Estimates from a network trained on simulations (not calculations).

[ML-r²SCAN] CaTbZr (#116): phonon-limited resistivity at 300 K = 96 μΩ cm
[ML-r²SCAN] La3In3Ga (#12): predicted band gap = 0.00 eV
[ML-HSE06 with spin–orbit coupling] junction between In0.1875Al0.8125As0.875Sb0.125 and MgSeTe (75% Te) (substrate: ZnSe0.9375Te0.0625(001)) (remark: this method failed a lab check): electron barrier from the first layer into the second = 0.03 eV
[ML-r2SCAN+rVV10] Ba12As5N2 (#12): plasma frequency = 0.89 eV
[ML-r²SCAN] Sn5Ge3 (P63/mcm): phonon-limited resistivity at 300 K = 32.8 μΩ cm
[ML-r2SCAN+rVV10 with HSE06 band edges] Pbcn AlTaO4(010) on P-3m1 ZrS2(0001): valence offset (film less substrate) = -0.41 eV
[ML-GGA-PBEsol] Ta5Mn3Co2Ge5 (#189): phonon-limited resistivity at 300 K = 173 μΩ cm
[ML-HSE] Co3AlC3 (#64): predicted band gap = 0.00 eV
[ML-HSE] Na4ZnOF4 (P42/m): predicted band gap = 3.95 eV
[ML-r²SCAN] IrTa electrode on a-HfSiO4 (remark: a learned potential made the glass; this method failed a lab check): effective work function = 4.34 eV
[ML-r²SCAN] CePd5Sn (#123): predicted band gap = 0.00 eV
[ML-r2SCAN with HSE06 band edges] BaHg2O2Cl2 (#127), Zr dopant on a Cl site (remark: further charges may be stable): transition level above valence band (+1/0) = 2.32 eV
[ML-r²SCAN] a-Si0.69B0.21Al0.1O0.19N1.1 (remark: a learned potential made the glass): static dielectric constant = 7.8
[ML-r²SCAN] Ni60Zr25Fe15 amorphous alloy (at.%) (remark: a learned potential made the glass): formation energy = -0.21 eV/atom
[an ML model of the study of adsorption in HSE06+D4 (starting from r2SCAN+rVV10's structures)] BiAu2Te2 (#194), (10-12) slab: adsorption energy of O by HSE06+D4 = 1.64 eV
[ML-r²SCAN] NbB (Pnma), (210) surface: surface energy = 3.12 J/m2
[ML-r²SCAN] Ca2As2O7 (calcium pyroarsenate) (#2) (remark: without LO-TO splitting): top optical phonon = 916 cm-1
[ML-r²SCAN] SiN2 (#129): bulk modulus = 321 GPa
[ML-r²SCAN] Se in Ir at 900 K: free energy of segregation to grain boundaries = -1.34 eV
[ML-r²SCAN] Sc4SbSBr4 (#164): shear modulus = 11.5 GPa
[ML-r²SCAN] a-Ge19As50Se31 (at.%) (remark: a learned potential made the glass): static dielectric constant = 13.3
[ML-r²SCAN] SrCd2As2 (#164): static permittivity = 19.7
[ML-r2SCAN with HSE06 band edges] Mg2Si (Fm-3m), Na on Mg's site (remark: further charges may be stable): transition level above valence band (0/-1) = 0.01 eV
[ML-r2SCAN+U] Mo2(SeO4)3 (#1): mean electron mass = 6.4 m_e